Estimated by a model fitted to DFT

compound & symmetry & system & theory & result \\
\hline
diamond cubic Si & - & nearest-neighbour pair of Si at an interstitial site and one P atom in place of a host Si atom & ML-predicted HSE06 & fixed-charge binding energy (q = 0) 1.2 eV \\
alpha-quartz GeO2 & - & H at an interstitial site with Ga on the O sublattice as its nearest neighbour & estimated HSE06 & binding energy (positive if they attract) (Ga_O(+3) + H_i(+1) → Ga_O–H_i(+4)) -0.89 eV \\
hexagonal La2O3 & - & nearest-neighbor pair of Si on the La site and Sc substituting for La & estimated HSE06 & association energy for Sc_La(0) + Si_La(-1) → Sc_La–Si_La(-1) 0.22 eV \\
monoclinic HfO2 & - & nearest-neighbor pair of interstitial cobalt and an As_Hf substitution & surrogate HSE06 & E_B (neutral) 2.1 eV \\
hexagonal GaN & - & extra, interstitial Mn atom next to an O atom at an interstitial site & estimated HSE06 & neutral binding energy 1.53 eV \\
wurtzite AlN & P63mc & Mn on Al's site next to a vacancy of Al & surrogate HSE06 & binding energy of the complex formed via Mn_Al(0) + v_Al(0) → Mn_Al–v_Al(0) 0.72 eV \\
4H-SiC & P63mc & Au on Si's site next to B on Si's site & ML-HSE06 & binding energy for Au_Si(0) + B_Si(0) → Au_Si–B_Si(0) 0.74 eV \\
hafnon, HfSiO4 & - & vacancy of Hf next to a vacancy of Hf & estimated HSE06 & energy gain upon v_Hf(-2) + v_Hf(-2) → v_Hf–v_Hf(-4) 0.5 eV \\
bulk 2H-MoS2 & - & complex of N occupying one S site and an extra C atom between lattice sites at nearest-neighbour separation & ML-HSE06 & energy released by the reaction N_S(-1) + C_i(+2) → N_S–C_i(+1) 3.06 eV \\
zinc-blende GaAs & - & Be occupying one Ga site immediately neighbouring substitutional Te on the As site & ML-estimated HSE06 & binding energy (positive if they attract) (between neutral defects) 1.83 eV \\
anatase TiO2 & - & nearest-neighbour pair of the Cl-on-O substitution and one P atom in place of a host Ti atom & surrogate HSE06 & neutral complex dissociation energy 0.64 eV \\
In0.5Ga0.5As, with In and Ga in alternate (001) planes (the real alloy is mostly random) & - & complex of the Zn_Ga substitutional defect and Y on the Ga sublattice at nearest-neighbour separation & ML-predicted HSE06 & stabilization energy of the pair in Y_Ga(0) + Zn_Ga(-1) → Y_Ga–Zn_Ga(-1) 0 eV \\
Hf0.5Zr0.5O2 in hafnia's polar orthorhombic form, with Hf and Zr in alternate (001) planes & - & vacancy left by a missing Zr atom and a single Mn atom replacing Zr side by side & ML-HSE06 & binding energy (positive if they attract) (Fermi level at the host's own trapped hole's level) 0.27 eV \\
β-Si3N4 & P63/m & La_Si substitution next to a N interstitial & estimated HSE06 & charge-conserving binding energy for La_Si(0) + N_i(+1) → La_Si–N_i(+1) 1.51 eV \\
bixbyite In2O3 & - & N on O's site next to interstitial Li & surrogate HSE06 & energy released by the reaction N_O(0) + Li_i(+1) → N_O–Li_i(+1) 0 eV \\
orthorhombic Si2N2O & - & Li on Si's site next to S on O's site & ML-HSE06 & E_B (neutral) 3.57 eV \\